BaScSb (I4/mmm) by ML-r2SCAN+rVV10 → lowest plasmon 11.2 eV